Crystal & Symmetry & Case & Theory & Remark & Result \\
\hline
Ge (001) covered by Ti$_{5}$Sn$_{3}$ & - & - & ML-r2SCAN with HSE06 band edges & this method failed a lab check & Schottky barrier Φ$_{n}$ 0.56 eV \\
ordered Te$_{3}$Se$_{2}$Mo$_{0.75}$W$_{2.25}$As & P$\bar{1}$, triclinic & (001) surface & ML-r²SCAN & - & surface energy γ 0.05 J/m2 \\
Zr$_{2}$TiS$_{6}$ & C2/m, monoclinic & tungsten substituting for zirconium, in the growth that favours it most & ML-r2SCAN+rVV10 with HSE06 band edges & further charges may be stable & formation energy with the Fermi level at midgap 0.41 eV \\
Fd-3m LuIr2(110) on P-3m1 ThCu2P2(0001) & - & - & ML-r2SCAN+rVV10 & this method failed a lab check & work of interfacial separation 2.71 J/m2 \\